This document contains no calculations or measurements, only machine-learned estimates of what each named method would give. Some random noise has been added.

When Nb (110) on rock salt-type LiF (110) with O at an areal density of 4.5 nm^-2 between them (remark: not checked against measurements) is treated with ML-estimated r2SCAN, the relaxed work of separation (impurity left on the energetically preferred surface) is 0.90 J/m².
The relaxed film-substrate work of separation for Cu3Au (111) on TiO2 (110) (rutile type) with an amount of S equivalent to 3/4 ML between them (remark: not checked against measurements), according to ML-estimated r2SCAN, is 0.2 J/m².
With the ML-estimated r2SCAN functional, the interfacial work of separation for Sn (100) bonded to anti-anatase-type Mo2N (101) with Al at a dose of 7.9e14 cm^-2 in between (remark: not checked against measurements) works out to 1.1 J/m².
System: the Au (001)-on-Al-terminated 211 MAX-type Nb2AlC (0001) interface carrying an amount of O equivalent to 1 ML (remark: not checked against measurements); functional: ML-estimated r2SCAN; work of separation: 0.4 J/m².
In the case of the Cu (001)/ζ-Fe2N-type V2C (111) interface after the addition of a sheet density of 2.2e14 F atoms per cm² (remark: not checked against measurements), the separation energy per unit area (after relaxation, impurity kept on the side that minimizes the energy) from ML-estimated r2SCAN is 1.6 J/m².
